The following values are all machine-learning estimates of the named functional's results, rather than calculations or measurements. Some random noise has been added.

For the full dissociation energy (cost of separating the cluster into a vacancy and individual dopants, all neutral) for the vacancy-dopant cluster NZn2V in diamond-cubic germanium, the ML-estimated HSE06 value is about 3.53 eV.
Within the ML-estimated HSE06 approximation, the interstitial binding energy (relative to the existing neutral cluster and a distant neutral interstitial, positive if bound) for an interstitial Na atom held at a single CV defect in Si takes the value 3.2 eV.
Here the interstitial detachment energy (cost of moving the added interstitial far from the cluster, all species neutral) for a single Cu interstitial attached to a monovacancy with four S substituted in its first shell in Si is given by ML-estimated HSE06 as 0.8 eV.
The binding energy (neutral defects, > 0 is attractive) obtained with ML-estimated HSE06 for molybdenum at an interstitial site adjacent to a substitutional arsenic atom in α-germanium is 0.2 eV.
Here the association energy for neutral pair from neutral constituents (positive if bound) for chromium on a lattice site neighboring an interstitial titanium atom in germanium is given by ML-estimated HSE06 as about 2.67 eV.
As for Zn on Si's site next to interstitial Al in diamond cubic Si (Fd-3m), the binding energy for neutral defects (energy released on pairing) with ML-estimated HSE06 comes out at 2.37 eV.
